Machine-learning estimates, not calculations

compound & system & theory & binding energy (positive if they attract) (between neutral defects) [eV] \\
\hline
monoclinic HfO2 & In_Hf substitution next to a Hf vacancy & estimated HSE06 & 0.8 \\